Neural-network predictions for real and hypothetical materials

* SrGaN (Pnma), (102) surface: ML-r2SCAN work function 2.67 eV
* Bi3Te2 (R-3m), (01-15) face: ML-r2SCAN+rVV10 work function 4.29 eV